Estimated by a model fitted to DFT

tungstenite (tungsten disulfide) [No. 194], Al_W–Mo_W pair / ML-HSE06 / E_b for (Al_W-Mo_W) (q = -3) from Al_W (q = -3) + Mo_W (q = 0) (positive if bound) -0.24 eV
monoclinic zirconia, Ba_Zr–Ti_Zr pair / ML-predicted HSE06 / E_b for (Ba_Zr-Ti_Zr) (q = 0) from Ba_Zr (q = 0) + Ti_Zr (q = 0) (positive if bound) 1.01 eV
diamond cubic silicon [No. 227], Beᵢ–Crᵢ pair / ML-predicted HSE06 / E_b for neutral pair from neutral constituents (positive if bound) 0.85 eV
rutile germanium dioxide [No. 136], Beᵢ–Hᵢ pair / ML-predicted HSE06 / E_b for Fermi energy at the valence band edge (positive if bound) -0.56 eV
monoclinic HfO2 [P21/c], Se on O's site next to interstitial N / ML-HSE06 / E_b for (Se_O-Nᵢ) (q = +8) from Se_O (q = +6) + Nᵢ (q = +2) (positive if bound) -1.9 eV
HZO (HfZrO₄) [No. 7], Ga_Zr–Fᵢ pair, an ordered alloy / ML-predicted HSE06 / E_b for (Ga_Zr-Fᵢ) (q = 0) from Ga_Zr (q = 0) + Fᵢ (q = 0) (positive if bound) 1.22 eV
2H-MoS2 [P63/mmc], C on S's site next to Sn on Mo's site / estimated HSE06 / E_b for Fermi energy at the valence band edge (positive if bound) 0.6 eV
germanium-I, Ag_Ge–Te_Ge pair / ML-estimated HSE06 / E_b for (Ag_Ge-Te_Ge) (q = 0) from Ag_Ge (q = -2) + Te_Ge (q = +2) (positive if bound) 1.6 eV
α-alumina [No. 167], C_Al–Crᵢ pair / ML-estimated HSE06 / E_b for (C_Al-Crᵢ) (q = -3) from C_Al (q = -3) + Crᵢ (q = 0) (positive if bound) 3.71 eV
4H-SiC [P63mc], Zn on C's site next to a vacancy of C / ML-predicted HSE06 / E_b for neutral pair from neutral constituents (positive if bound) 3.74 eV
wurtzite BeO [P63mc], As on O's site next to B on Be's site / estimated HSE06 / E_b for Fermi energy at mid-gap (positive if bound) 2.4 eV
monoclinic gallium oxide, Cl_O–Sr_Ga pair / ML-HSE06 / E_b for (Cl_O-Sr_Ga) (q = 0) from Cl_O (q = +1) + Sr_Ga (q = -1) (positive if bound) 0.53 eV
cubic scandium oxide, Cd_Sc–F_O pair / ML-HSE06 / E_b for (Cd_Sc-F_O) (q = 0) from Cd_Sc (q = -1) + F_O (q = +1) (positive if bound) 0.56 eV
calcium fluoride (CaF₂) [No. 225], F_Ca–Sr_Ca pair / estimated HSE06 / E_b for (F_Ca-Sr_Ca) (q = -3) from F_Ca (q = -3) + Sr_Ca (q = 0) (positive if bound) 0.58 eV
rutile (titanium dioxide), Cl_O–P_O pair / ML-predicted HSE06 / E_b for (Cl_O-P_O) (q = +6) from Cl_O (q = +1) + P_O (q = +5) (positive if bound) 0.07 eV
hexagonal lanthanum oxide, Li_La–P_La pair / ML-estimated HSE06 / E_b for (Li_La-P_La) (q = -4) from Li_La (q = -2) + P_La (q = -2) (positive if bound) 0.03 eV